MgZrCuZn (space group F-43m) | ML-r²SCAN | rigidity modulus 51 GPa
hexagonal Ca₂AgPb₂AsS₃ (space group P6̄m2) | ML-G0W0 with spin-orbit coupling | predicted band gap 0.73 eV
hexagonal CoBi (space group P6₃/mmc), (112̄0) surface | ML-RPBE | DFT (RPBE) adsorption energy for H* -0.43 eV
monoclinic Sr₃BiO₅ (space group Cc) | ML-HSE | ε_inf 4.17
orthorhombic ScGeBi (space group Cmcm), (0 1 0) surface | ML-r²SCAN | E_surf 0.33 J/m^2
triclinic La₄GaAgSe₅S₅ (space group P1̄) | ML-r2SCAN+rVV10 (remark: without LO-TO splitting) | ω_max(Γ) 367 1/cm
tetragonal Mo₂AgIn (space group I4̄m2) | ML-HSE | predicted band gap 0.00 eV
hexagonal SrPuN₂ (space group P6₃/mmc) | ML-r²SCAN | plasma energy 0.65 eV
hexagonal ZnSe (space group P6₃mc), interstitial zinc | ML-DD-RSH-CAM (remark: further charges may be stable) | donor level (0/+) above Ev 2.41 eV
tetragonal CsZr₅Nb₃Te₂S₆ (space group P4/nmm) | ML-PBEsol with spin–orbit coupling | intrinsic resistivity at 300 K 51 μΩ·cm
tetragonal CaBeTe₂ (space group I4̄2d), vacant calcium site, at the defect's most favorable μ limit | ML-r2SCAN with HSE06 band edges (remark: further charges may be stable) | E_form (EF at midgap) 0.05 eV
cubic YNi₂Ge₂ (space group F4̄3m) | ML-r²SCAN | plasma energy 5.06 eV
rhombohedral NaHfTi₂C₄ (space group R3̄m), (0001) surface | ML-r²SCAN | workfunction 2.39 eV
amorphous Si51Y49 oxynitride with 33% N | ML-r²SCAN (remark: a learned potential made the glass) | predicted Eg including tail states 3.49 eV
tetragonal Rb₂KCrF₆ (space group I4/m) | ML-HSE | predicted band gap 5.87 eV
Ba(110) on Na2O(110) (antifluorite structure) | ML-r2SCAN+rVV10 with HSE06 band edges | Schottky barrier Φn 0.01 eV